Surrogate-model predictions

estimated HSE06 run on hexagonal La2O3 in P-3m1, Ag on La's site next to Ba on La's site finished: binding energy of the complex formed via Ag_La(-2) + Ba_La(-1) → Ag_La–Ba_La(-3) = -0.02 eV
estimated r2SCAN run on SiC in F-43m, N_int in the +3 charge state, 3C finished: activation energy for migration = 2.28 eV